# Approximate values from a learned model for possibly hypothetical materials

ML-DFT (r2SCAN) predicts that a Ni₃Fe electrode on a-ZrO₂ (remark: a learned potential made the glass) has an ideal work of separation with unrelaxed surfaces of 1.9 J/m².
ML-r2SCAN+rVV10 predicts that Tl₂Cd₂Se₃ (thallium cadmium selenide) (C2/c, No. 15) has an effective mass of holes of 0.7 m₀.
ML-r2SCAN+rVV10 with HSE06 band edges gives hexagonal samarium(0001) on top of cubic indium arsenide (110) (remark: this method failed a lab check; 4f levels left out) a Schottky barrier height for electrons of -0.4 eV.
ML-DFT (r2SCAN) predicts that Tc₂ZnGa₅ intermetallic (Pbam, No. 55) has an unscreened plasma frequency of 3.4 eV.
ML-DFT (r2SCAN) predicts that Al₃MoO₆ (aluminum molybdenum oxide) (R32, No. 155) has an effective mass of holes of 8 m₀.
ML-r2SCAN+rVV10 on a learned potential's paths predicts that O migration by the interstitial mechanism in MoO2 (R3m) (path: the easiest) has a migration barrier Em of 0.6 eV.
ML-DFT (r2SCAN) predicts that Li₈Cr₃Co₁₅Pd₄ intermetallic (P2/m, No. 10) has a B0 of 94 GPa.
ML-DFT (r2SCAN) gives Li₂O (lithium oxide) (Pn-3m, No. 224) an ε_elec from r2SCAN of 2.8.
ML-hybrid DFT (HSE06) predicts that W₇O₁₈(PO₄)₂ (P321, No. 150) has an electronic contribution to the dielectric constant of 4.1.
ML-DFT (r2SCAN) predicts that Ca4PbS5 (C2/m) (at 300 K) has an isotope-pure lattice thermal conductivity (LTC) of 4 W m⁻¹ K⁻¹.
ML-DFT (r2SCAN) predicts that the B_Zr–Zr_B double antisite in ZrB₂ (zirconium boride) (P6/mmm, No. 191) (charge: 0) has an energy cost of swapping two nearby atoms of 13.8 eV.
ML-DFT (r2SCAN) gives the (110) surface of SrBr2F4 (Fddd) a specific surface energy of 0.2 J/m².
ML-DFT (r2SCAN) gives a (110)-oriented surface of HfSnO₄ (hafnium tin oxide) (I4₁/a, No. 88) (from the bulk band edges) an ionization potential (IP) of 7.4 eV.
ML-r2SCAN+rVV10 with HSE06 band edges predicts that the BaO-terminated cubic perovskite-structured barium titanate (001)–rhenium(0001) interface has a Schottky barrier height for electrons of 2.0 eV.
ML-r2SCAN+rVV10 gives an orthorhombic nickel monosilicide (001)/hexagonal molybdenum mononitride (10-10) stack (remark: this method failed a lab check) a work of separation per unit area of 3.2 J/m².
ML-r2SCAN+rVV10 with HSE06 band edges gives the point defect Nb_Te in MgZn₂Te₃ (magnesium zinc telluride) (Cc, No. 9) (optimal growth conditions for forming the defect) (remark: further charges may be stable) a formation energy with the Fermi level at midgap of 3.3 eV.
ML-r2SCAN, quasi-harmonic to first order predicts that CaCuPt2O6 (Cmmm) has an αV/3 at room temperature (r2SCAN) of 5 10⁻⁶/K.
ML-r2SCAN with HSE06 band edges predicts that the point defect F_O in FeNb₃O₈ (iron niobium oxide) (P2₁/c, No. 14) (optimal growth conditions for forming the defect) (remark: further charges may be stable) has a formation energy with the Fermi level at midgap of 0.7 eV.
ML-DFT (r2SCAN) predicts that a (011)-oriented surface of CdZrF₆ (cadmium zirconium fluoride) (Pnma, No. 62) has a r2SCAN-calculated adsorption energy E_ads for CO of -0.4 eV.
ML-DFT (r2SCAN) gives crystalline NbTaN2 on amorphous HfSiO4 (remark: a learned potential made the glass) an ideal work of separation with unrelaxed surfaces of 0.8 J/m².
ML-DFT (r2SCAN) gives a CoV electrode on a-HfO₂, interfacial oxygen 7 nm⁻² (remark: a learned potential made the glass; this method failed a lab check) a gate electrode EWF of 4.5 eV.
ML-r2SCAN+rVV10 predicts that K(H₂Se)(SeH) (Cmc2₁, No. 36) has an effective mass of holes of 2.2 m₀.
ML-DFT (r2SCAN) predicts that Mg₂Hf(CH₂)H₂ (P-3m1, No. 164) has a G of 54 GPa.
ML-DFT (r2SCAN) predicts that a (0001)-oriented surface of ordered Hf₁.₅Zr₁.₅ZnN₂ (P6₃/mmc, No. 194) has a specific surface energy of 1.8 J/m².
ML-DFT (r2SCAN) predicts that Ti₂ON (I4₁/amd, No. 141) has a G of 140 GPa.
ML-DFT (r2SCAN) gives Au₉Pt₂Mg intermetallic (P4/mmm, No. 123) a formation energy per atom of -0.1 eV/atom.
ML-DFT (r2SCAN) gives In₁₇MoW₁₈N₃₆ (indium molybdenum tungsten nitride) (C2/m, No. 12) a B0 of 197 GPa.
ML-r2SCAN+rVV10 predicts that Ba4CBr4 (C2/m) has an electron effective mass m* of 0.7 m₀.
ML-r2SCAN+rVV10 gives BaSeS2 (P-421m) (at 300 K) an isotope-pure lattice thermal conductivity (LTC) of 2.0 W m⁻¹ K⁻¹.
ML-r2SCAN+rVV10 gives Cs₃K₃Rb₃GaSb₄ (P2₁, No. 4) (T = 300 K) an isotope-pure lattice thermal conductivity (LTC) of 0.30 W m⁻¹ K⁻¹.
ML-DFT (r2SCAN) predicts that a diyttrium carbide/silicon(001) Schottky contact, with segregated P has an interface energy per unit area of -0.8 J/m².
ML-DFT (r2SCAN) predicts that the neutral point defect Va_S in RbCuNiS₅ (rubidium copper nickel sulfide) (P2₁/m, No. 11) (S-rich chemical potentials) has a formation energy E_f of 0.6 eV.